Machine-learning estimates, not calculations

ML-predicted HSE06 run on Y2O3 [Ia-3], vacancy-assisted I on O sites (with V_O) in charge state +1, bixbyite finished: hopping barrier for long-range diffusion = 2.94 eV
surrogate HSE06 run on bulk 2H-WSe2, substitutional Te on the Se site next to the Ti_W substitutional defect finished: binding energy (positive if they attract) (Fermi level at the valence band's top) = 0.14 eV
ML-r2SCAN run on bixbyite In2O3, C atom at an interstitial site in charge state +4 finished: energy barrier for diffusion (excluding formation) = 1.77 eV
surrogate HSE06 run on HfZrO4 [Pc], Lu on Hf's site next to Ti on Hf's site, an ordered alloy finished: binding energy (positive if they attract) (Lu_Hf(-1) + Ti_Hf(0) → Lu_Hf–Ti_Hf(-1)) = 0.1 eV
estimated HSE06 run on zinc-blende SiGe [F-43m], 1NN complex of an extra H atom between lattice sites with Sr occupying one Ge site, an ordered alloy finished: complex binding energy, Sr_Ge(0) + H_i(+1) → Sr_Ge–H_i(+1) = 1.12 eV
ML-r2SCAN run on ZnO, Ti atom at an interstitial site carrying total charge +4, wurtzite finished: diffusion barrier = 1.47 eV
ML-hybrid DFT (HSE06) run on h-boron nitride [P6₃/mmc], N self-interstitial next to a vanadium interstitial (remark: shallow levels aren't counted) finished: (+2/+1) double donor level below the conduction band = 5.21 eV
surrogate HSE06 run on wurtzite GaN, Mg_Ga-Ta_Ga pair (remark: shallow levels aren't counted) finished: transition level above valence band (+1/0) = 2.95 eV